Estimates for ideal, clean interfaces

Ir(111) on YF3(010) (β-YF3 structure) was studied in ML-r2SCAN+rVV10 (remark: this method failed a lab check: a work of adhesion's change between two substrates), where its work of interfacial separation per unit area equals 0.4 J m-2.
Within ML-r2SCAN+rVV10, P63/mmc Ti2InN(0001) on Pnma ZrGe(001) is found to have an interface separation energy of 3.7 J m-2.